Machine-learning estimates, not calculations

{"formula": "SiC", "sg": "P63mc", "case": "Sn migration by the vacancy mechanism, 4H, on C's site, paired with a vacancy of C, charge -2", "xc": "estimated DFT (r2SCAN)", "migration barrier [eV]": 4.28}
{"formula": "gallium nitride (GaN)", "case": "P–vacancy defect pair (P_Ga–V_Ga)", "xc": "ML-estimated hybrid DFT (HSE06)", "remark": "shallow levels aren't counted", "transition level above valence band (+2/+1) [eV]": 0.46}
{"formula": "m-hafnia", "case": "Ca–N defect pair (Ca_Hf–Nᵢ)", "xc": "estimated hybrid DFT (HSE06)", "binding energy (positive if they attract) (Ca_Hf(-2) + N_i(+2) → Ca_Hf–N_i(0)) [eV]": 1.7}
{"formula": "θ-aluminum oxide", "sg": "C2/m", "case": "migration of the Re interstitial, 1+ charge state", "xc": "ML-estimated DFT (r2SCAN)", "migration barrier [eV]": 1.15}